Estimated by a model fitted to DFT

compound  system  theory  result
InGaAs2  diffusing Al interstitials in the +1 charge state, ordered zinc-blende  ML-predicted HSE06  migration barrier 0.94 eV
Si2N2O  0 state of Bi(i), orthorhombic  ML-predicted r2SCAN  energy barrier for diffusion (excluding formation) 0.92 eV